ML-DFT (r2SCAN) gives TaBe on amorphous HfO2 (remark: a learned potential made the glass) a work of separation W_sep without relaxation of 3.34 J/m².
ML-HSE06 + SOC predicts that the InxGa1−xAs (x = 0.875)/Al0.75Ga0.25As0.375Sb0.625 heterojunction, strained to InP (110) (remark: this method failed a lab check) has an Ev(In0.875Ga0.125As) - Ev(Al0.75Ga0.25As0.375Sb0.625) of -0.09 eV.
ML-hybrid DFT (HSE06) predicts that yttrium incorporated on the calcium sublattice (Y_Ca) in calcium vanadium oxide (CaV2O6) (space group C2/m, No. 12) (remark: further charges may be stable) has a donor level (+/0) above Ev of 3.47 eV.
ML-r²SCAN+rVV10, without spin-orbit coupling, averaged at 300 K, over all directions gives rubidium potassium telluride (Rb2KTe3) (space group Pbam, No. 55) an average effective mass of holes of 1.14 m0.